Predictions of a model fitted to DFT for known or invented materials.

## CoAl(110) on Ta-ended Ta2B(001) (CuAl2 structure)
ML-r2SCAN+rVV10 results
remark: this method failed a lab check
separation work: 4.70 J/m²

## Ni(001) on MoC(10−10) (tungsten carbide structure)
ML-r2SCAN+rVV10 results
remark: this method failed a lab check
separation work: 5.16 J/m²

## Ag(001)/SrO-ended SrTiO3(001) interface
ML-r2SCAN+rVV10 results
remark: this method failed a lab check
separation work: 0.68 J/m²

## Al(001)/YF3(010) interface
ML-r2SCAN+rVV10 results
remark: this method failed a lab check
separation work: 0.23 J/m²

## Na(110) on Ta2C(01−11) (anti-CdI2 structure)
ML-r2SCAN+rVV10 results
remark: this method failed a lab check
separation work: 1.19 J/m²

## Pd(111)/ThO2(110) interface
ML-r2SCAN+rVV10 results
remark: this method failed a lab check
separation work: 1.29 J/m²

## Zr(0001)/Si2N2O(110) interface
ML-r2SCAN+rVV10 results
remark: this method failed a lab check
separation work: 2.85 J/m²

## NiAl(110)/Al-ended Ti2AlN(0001) interface
ML-r2SCAN+rVV10 results
remark: this method failed a lab check
separation work: 2.99 J/m²

## Sc(0001) on Al-ended Ti3AlC2(0001) (312 MAX structure)
ML-r2SCAN+rVV10 results
remark: this method failed a lab check
separation work: 3.03 J/m²

## Ni(111)/LiYF4(112) interface
ML-r2SCAN+rVV10 results
remark: this method failed a lab check
separation work: 0.56 J/m²

## Pb(111)/Na2O(111) interface
ML-r2SCAN+rVV10 results
remark: this method failed a lab check
separation work: 0.40 J/m²

## Pt3Sn(111) on Y2SiO5(001) (X2 oxyorthosilicate structure)
ML-r2SCAN+rVV10 results
remark: this method failed a lab check
separation work: 1.10 J/m²

## RuAl(110) on LaPO4(010) (monazite structure)
ML-r2SCAN+rVV10 results
remark: this method failed a lab check
separation work: 0.69 J/m²

## Pt(001) on TaN-ended TaN(11−21) (ε-TaN structure)
ML-r2SCAN+rVV10 results
remark: this method failed a lab check
separation work: 4.12 J/m²

## Pt(001)/KBr(001) interface
ML-r2SCAN+rVV10 results
remark: this method failed a lab check
separation work: 0.63 J/m²

## Sb(0001)/C-ended Ti3AlC(111) interface
ML-r2SCAN+rVV10 results
remark: this method failed a lab check
separation work: 1.42 J/m²